# Properties predicted by machine learning for known or invented materials

Fm-3m Mg2Si(111) on P213 RuSi(110) by ML-r2SCAN+rVV10 (remark: this method failed a lab check) => W_sep 2.08 J/m^2
Pm-3m BaNbO3 (100)/Fd-3m ZnGa2O4 (100) junction by ML-r2SCAN+rVV10 (remark: this method failed a lab check) => W_sep 2.59 J/m^2
triclinic La8LuSc7SbPZr12S8Br2 (P1), (20-1) face by ML-DFT-r2SCAN => surface energy σ 1.08 J/m^2
orthorhombic Ta2Mg2SrBaN6 (Pmmn) by ML-r2SCAN, averaged at 300 K, over all directions => mean hole effective mass m_h* 1.03 m0
NbNi3Pt4Rh (Cmc21), neutral Nb vacancy, Nb-rich by ML-DFT-r2SCAN => formation energy 3.90 eV
Ti2In5/InGaP2 (001) Schottky junction by ML-r2SCAN with HSE06 band edges (remark: this method failed a lab check) => Φ_Bn 0.76 eV
orthorhombic Pr2C2S (Pna21) by ML-DFT-HSE06 (remark: 4f levels left out) => estimated energy gap 0.03 eV
Rh2TiAl (I4/mmm), Rh migration by the vacancy mechanism, path: the easiest by ML-r2SCAN on a learned potential's paths => migration barrier 2.46 eV
orthorhombic Sm3O4Cl (Cmcm) by ML-DFT-HSE06 (remark: 4f levels left out) => estimated energy gap 5.57 eV
rhombohedral AlGaAs2 (R3m), Sc-on-Ga substitution by ML-DFT-HSE06 (remark: further charges may be stable) => transition level ε(0/-) measured from the VBM 1.98 eV
orthorhombic CdHgS2 (Pmn21), La-on-Hg substitution by ML-r2SCAN+rVV10 with HSE06 band edges (remark: further charges may be stable) => transition level ε(+/0) measured from the VBM 1.20 eV
Rh2Ge3Te3 (R-3) by ML-DFT-r2SCAN => ε_s 25.3